Y$_2$Ni$_2$O$_5$ in C2/m, Y antisite on the Ni site
functional: ML-r²SCAN with HSE06 band edges
remark: further charges may be stable
donor level (0/+) above E$_v$: 3.11 eV

Fddd TiSi$_2$ (010)/I$\bar{4}$2d CuAlTe$_2$ (001)
functional: ML-r²SCAN+rVV10 with HSE06 band edges
remark: this method failed a lab check
electron injection barrier: 1.58 eV